Machine-learning estimates, not calculations

Task: estimate the ML-estimated r²SCAN+rVV10 result for BaO2(001) on a CoAsS(100) substrate.
Answer: work of interfacial separation 1.24 J m-2

Task: estimate the ML-estimated r²SCAN+rVV10 result for Pd(111) on MoO3(100) (molybdite structure) (remark: this method failed a lab check: a work of adhesion's change between two substrates).
Answer: work of separation (WoS) 0.89 J m-2

Task: estimate the ML-estimated r²SCAN+rVV10 result for Hf2Te(001) on an YGa2(0001) substrate.
Answer: work of interfacial separation 1.6 J m-2

Task: estimate the ML-estimated r²SCAN+rVV10 result for Pd4Se(001) on a RbF(100) substrate (remark: this method failed a lab check: work of separation).
Answer: work of interfacial separation 0.56 J m-2

Q: What does ML-estimated r²SCAN+rVV10 give for InP(100) on a Li3TaO4(001) substrate?
A: The work of interfacial separation is 0.91 J m-2.

Q: What does ML-estimated r²SCAN+rVV10 give for Co2MnSi(110) on a Bi3Se4(0001) substrate?
A: The work of interfacial separation is 1.43 J m-2.

Q: What does ML-estimated r²SCAN+rVV10 give for cubic TaN(100) on a LaSn3(110) substrate?
A: The work of interfacial separation is 1.23 J m-2.

Q: What does ML-estimated r²SCAN+rVV10 give for HfTe3(001) on a TiTe2(0001) substrate?
A: The work of interfacial separation is 0.29 J m-2.

Task: estimate the ML-estimated r²SCAN+rVV10 result for P4/nmm AgLaOS(102) on P-3m1 CaMg2Bi2(0001).
Answer: work of interfacial separation 1.07 J m-2

Task: estimate the ML-estimated r²SCAN+rVV10 result for Pm-3m ZrRh3(100) on Pnma SrSnO3(001) (remark: this method failed a lab check: work of separation).
Answer: work of interfacial separation 2.74 J m-2

Q: What does ML-estimated r²SCAN+rVV10 give for Ti2N(210) on a RuAs2(010) substrate (remark: this method failed a lab check: work of separation)?
A: The work of interfacial separation is 3.45 J m-2.

Q: What does ML-estimated r²SCAN+rVV10 give for Fe3O4(111) on a TaO2(100) substrate?
A: The work of interfacial separation is 1.72 J m-2.

Q: What does ML-estimated r²SCAN+rVV10 give for Nb2B3(010) on a Zr(10-10) substrate?
A: The work of interfacial separation is 4.21 J m-2.

Q: What does ML-estimated r²SCAN+rVV10 give for CoSn2(110) on an YPtSb(110) substrate (remark: this method failed a lab check: work of separation)?
A: The work of interfacial separation is 1.74 J m-2.

Task: estimate the ML-estimated r²SCAN+rVV10 result for HfH2(101) on a Zr(10-11) substrate.
Answer: work of interfacial separation 3.1 J m-2

Q: What does ML-estimated r²SCAN+rVV10 give for NbRu(101) on a ZrGe(001) substrate?
A: The work of interfacial separation is 3.39 J m-2.

Q: What does ML-estimated r²SCAN+rVV10 give for tetragonal MoO2(100) on a HfB2(0001) substrate?
A: The work of interfacial separation is 4.37 J m-2.

Task: estimate the ML-estimated r²SCAN+rVV10 result for Pm-3m Ti3InN(110) on Fm-3m Pt(111).
Answer: work of interfacial separation 5.7 J m-2

Q: What does ML-estimated r²SCAN+rVV10 give for Mo3Si(111) on an InGaO3(0001) substrate (remark: this method failed a lab check: work of separation)?
A: The work of interfacial separation is 2.46 J m-2.

Q: What does ML-estimated r²SCAN+rVV10 give for YCu5(10-10) on a NbAs(001) substrate?
A: The work of interfacial separation is 3.23 J m-2.

Q: What does ML-estimated r²SCAN+rVV10 give for Pm-3m LaCd(111) on Fd-3m LaRu2(111)?
A: The work of interfacial separation is 2.98 J m-2.

Task: estimate the ML-estimated r²SCAN+rVV10 result for SrPd2(100) on a ZnIn2Te4(100) substrate (remark: this method failed a lab check: work of separation).
Answer: work of interfacial separation 1.95 J m-2

Q: What does ML-estimated r²SCAN+rVV10 give for Cu(111) on a ZrRh3(111) substrate?
A: The work of interfacial separation is 3.76 J m-2.

Q: What does ML-estimated r²SCAN+rVV10 give for Co2FeAl(110) on a TbAs(100) substrate?
A: The work of interfacial separation is 2.1 J m-2.

Q: What does ML-estimated r²SCAN+rVV10 give for β-Co(110) on a HfSi(210) substrate?
A: The work of interfacial separation is 4 J m-2.

Q: What does ML-estimated r²SCAN+rVV10 give for CoSi(111) on a SrPd5(0001) substrate?
A: The work of interfacial separation is 3.78 J m-2.

Q: What does ML-estimated r²SCAN+rVV10 give for PdGa(100) on a La2Sn2O7(100) substrate (remark: this method failed a lab check: work of separation)?
A: The work of interfacial separation is 1.4 J m-2.

Q: What does ML-estimated r²SCAN+rVV10 give for P63/mmc SrCuAs(0001) on F-43m GaSb(111)A?
A: The work of interfacial separation is 1.09 J m-2.

Task: estimate the ML-estimated r²SCAN+rVV10 result for Pnma IrSi(011) on P-3m1 Ti2O(01-11).
Answer: work of interfacial separation 3.57 J m-2

Q: What does ML-estimated r²SCAN+rVV10 give for NiTe2(0001) on a HfTe5(010) substrate?
A: The work of interfacial separation is 0.28 J m-2.

Q: What does ML-estimated r²SCAN+rVV10 give for TlInSe2(110) on a Ge(100) substrate?
A: The work of interfacial separation is 0.9 J m-2.

Q: What does ML-estimated r²SCAN+rVV10 give for Ta2N(10-10) on a TiH2(101) substrate?
A: The work of interfacial separation is 3.11 J m-2.